Estimates, from a fitted model

# ML-estimated thermal conductivity [W/(m K)]; ML-estimated ΔH_f [eV per atom]; ML-estimated bulk modulus [GPa]; ML-estimated Debye temperature Θ_D [K]
Ti$_{0.9}$Sc$_{0.1}$ (No. 194) is 12.6 -0.05 96 396
InS3Si is 1.61 -0.77 36.0 248
CsAg$_2$Br$_3$ is 0.170 -1.03 12.0 103
F$_4$Se is 1.28 -1.68 10.8 184
CaMg$_2$P$_2$ (No. 164) is 6.6 -1.12 58 469
CsAg$_7$Se$_4$ is 0.208 -0.33 44.5 149
LiCrSe$_2$ is 1.75 -1.02 52 286
Tl$_2$Zn$_3$S$_4$ is 1.22 -0.74 39.8 212
FeO3Rb3 is 1.30 -1.64 40.5 228
MgPTe$_3$ is 1.75 -0.41 28.5 174
NdAgBi is 1.27 -0.68 63 196
TeS$_3$ is 1.60 0.00 14.3 175
LiAlSn$_3$O$_8$ is 5.2 -2.26 148 516
Ba$_2$MnS$_2$Se is 1.21 -1.97 46.4 239
GeS0.91Se0.09 is 1.51 -0.34 36.2 268
BaSc$_2$SiS$_6$ is 1.24 -1.87 53 322
TlBTe$_3$ is 0.77 -0.07 22.3 132
ZrFeSb is 9.2 -0.59 118 328
Re$_{0.8}$Zr$_{0.2}$Cl$_3$ is 1.16 -1.03 12.0 141
KLuSe$_8$W$_2$ is 1.25 -0.80 23.1 144
Dy$_2$Er$_2$Lu$_2$Si$_6$O$_{21}$ is 3.79 -3.55 159 478
Ca4GdLa3O10 is 1.41 -3.55 113 421
ScI$_3$ is 1.24 -1.40 13.9 134
HoAl$_{0.15}$Sn$_{0.85}$Pd$_2$ (No. 225) is 11.3 -0.95 117 219
Cd$_2$Ge is 12.1 0.01 59 231
CuSn$_2$O$_5$ is 9.1 -1.63 166 462
Ce$_6$Cu$_3$Bi$_3$Se$_5$ is 1.18 -1.32 62 207
Fe$_2$Au is 35.7 0.08 144 272
InCl3 (Pm-3m) is 1.84 -1.39 15.3 171
TiSbPt is 4.52 -0.75 136 261
Fe$_2$Ir$_2$H$_6$SO$_{13}$ is 3.04 -1.25 81 379
CaNa$_6$O$_4$ (No. 52) is 3.85 -1.79 58 484